{"compound": "MoCoB2", "space_group": "Pnma, #62", "method": "ML-r2SCAN", "ε2^inter(3 eV)": 16.0}
{"compound": "CaRhPt", "space_group": "P63/mmc", "method": "ML-r2SCAN", "ε2^inter(3 eV)": 11.5}
{"compound": "TaAlIrPt", "space_group": "Pmmm, #47", "method": "ML-r2SCAN", "ε2^inter(3 eV)": 16.6}
{"compound": "Ba3PdIn3Cu2", "space_group": "P-62m, #189", "method": "ML-r2SCAN", "ε2^inter(3 eV)": 9.5}
{"compound": "Hf4InGaZn2", "space_group": "P-6m2", "method": "ML-r2SCAN", "ε2^inter(3 eV)": 13.3}
{"compound": "MgCu4Al2", "space_group": "I4/mmm, #139", "method": "ML-r2SCAN", "ε2^inter(3 eV)": 12.0}
{"compound": "CaMg2Pd9", "space_group": "P4/mmm", "method": "ML-r2SCAN", "ε2^inter(3 eV)": 11.0}
{"compound": "La2Au3RhCl4", "space_group": "P-4m2, #115", "method": "ML-r2SCAN", "ε2^inter(3 eV)": 6.60}
{"compound": "CaPd4ZnTa2", "space_group": "R-3m, #166", "method": "ML-r2SCAN", "ε2^inter(3 eV)": 11.9}
{"compound": "Nb2B2PRu3Rh2", "space_group": "P4/mbm, #127", "method": "ML-r2SCAN", "ε2^inter(3 eV)": 25.4}
{"compound": "Pd5Pt6Al", "space_group": "Immm, #71", "method": "ML-r2SCAN", "ε2^inter(3 eV)": 10.8}
{"compound": "Li2Pd3GaSb4", "space_group": "C2/m", "method": "ML-r2SCAN+rVV10", "ε2^inter(3 eV)": 12.7}
{"compound": "YIrIn", "space_group": "C2/m, #12", "method": "ML-r2SCAN", "ε2^inter(3 eV)": 13.7}
{"compound": "CaSc2Ga4", "space_group": "Immm, #71", "method": "ML-r2SCAN", "ε2^inter(3 eV)": 10.4}
{"compound": "CaSn2Ga4", "space_group": "P4_2/mnm, #136", "method": "ML-r2SCAN", "ε2^inter(3 eV)": 14.5}
{"compound": "CoAu5", "space_group": "Cmmm, #65", "method": "ML-r2SCAN", "ε2^inter(3 eV)": 9.3}
{"compound": "Ni3Pd2Ga2", "space_group": "C2/m", "method": "ML-r2SCAN", "ε2^inter(3 eV)": 9.7}
{"compound": "CuIr3Pd2", "space_group": "Cmmm", "method": "ML-r2SCAN", "ε2^inter(3 eV)": 13.7}
{"compound": "RhCu", "space_group": "P4/nmm, #129", "method": "ML-r2SCAN", "ε2^inter(3 eV)": 13.9}
{"compound": "Ta3Hf2Co", "space_group": "P4/mmm, #123", "method": "ML-r2SCAN", "ε2^inter(3 eV)": 15.2}
{"compound": "LaK", "space_group": "Pm-3m, #221", "method": "ML-r2SCAN", "ε2^inter(3 eV)": 3.84}
{"compound": "Ca6Zr12Sc9Mn5C8N40", "space_group": "P4/nmm, #129", "method": "ML-r2SCAN", "ε2^inter(3 eV)": 6.40}
{"compound": "MoIrAl3", "space_group": "R-3m", "method": "ML-r2SCAN", "ε2^inter(3 eV)": 11.3}
{"compound": "CoPdTe4", "space_group": "P2/m, #10", "method": "ML-r2SCAN+rVV10", "ε2^inter(3 eV)": 10.7}